Estimates, from a fitted model

For each compound: ML-estimated bandgap [electron volts]; ML-estimated thermal conductivity [W/(m K)]; ML-estimated volume per atom [Å^3]; ML-estimated indentation hardness [GPa]; ML-estimated static dielectric constant
SrYAsO5 is 5.04 2.44 14.1 5.5 12
Rb5Pr2Sc3Si3S16 is 2.80 0.84 26 2.54 12
CeY3S6 is 1.58 1.43 23 3.34 17
WS0.81Se1.19 is 1.80 37.9 19.2 4.90 12
Ba0.75Eu0.25S is 2.14 1.93 31 2.22 13
CsEr2Na3Te5 is 1.78 0.75 34 1.31 11
GaP0.8Sb0.2 is 1.79 15.3 22 7.8 12
Sc2TeSe2 is 1.08 2.53 26 2.60 21
AgTb0.92La0.08S2 is 2.16 0.71 22 1.78 17
KSn3SbPb2S9 is 1.69 0.62 26 1.15 35
SrNa2Ta2O7 is 3.85 2.01 13.2 6.8 38
Y2Cu0.95Zn0.05O4 is 1.85 5.5 12.4 8.5 15
K3TbBr0.5Cl5.5 is 6.03 0.90 31 0.51 6.4
RbBaAsS4 (#62) is 2.90 0.96 29 1.17 10
Cs0.75K0.25Ta3Se2O12 is 3.94 1.92 15.3 5.3 32
SrCrAgTe3 is 0.41 0.74 28 1.51 17
GeK2MnS4 (I-4) is 2.74 1.65 26 1.55 8
Zr0.03Ti0.97S3 (#11) is 1.05 3.46 18.3 3.03 14
H5AgN2O8 (#14) is 3.58 0.92 10.2 0.57 5.3
Cu2ZnSn0.2Ge0.8S4 is 1.98 3.05 19.0 3.81 10
CuAl5S8 (Fd-3m) is 2.76 2.94 17.4 4.87 11
BaGa2SnS6 is 2.88 0.91 24 3.78 12
Li2ZnSn0.46Ge0.54S4 is 2.90 3.31 21 2.62 7.8
SiSe0.29S1.71 is 3.00 4.20 25 1.72 5.7
Ge4H4Pb3Br4O4 is 2.72 0.80 19.6 1.46 15
Tm(KTe)3 is 2.18 0.91 39 0.77 9
Ba2Zn0.85Hg0.15Si2S7 is 3.69 0.91 25 2.67 9
Cu2.1Zn1.03Ge0.42Si0.54Se3.9Pt0.1 is 1.63 1.70 21 3.13 11
Ba2Ta7HO14 is 0.97 4.09 12.6 12.6 16
KCaF3 is 10.86 4.44 16.8 0.90 7.1
Tl2Te0.7Os0.3Br6 is 1.82 0.366 33 0.61 14
SmCrS2O is 1.21 2.58 16.4 5.8 18